| Formula | Space group | Functional | Result |
|---|---|---|---|
| Mg9Si7Sn6Ru9Pt6 | P-62m, #189 | ML-DFT (r2SCAN) | Poisson's coefficient ν 0.300 |
| In7VFe24S48 | Cm, #8 | ML-r2SCAN+rVV10 | largest local moment 3.35 μB |
| Mg3VCrGeN6 | P21 | ML-DFT (r2SCAN) | ρ 4.14 g cm⁻³ |
| AgCd2InS4 | I-42m | ML-DFT (r2SCAN) | electron-polaron binding energy E_b 15 meV |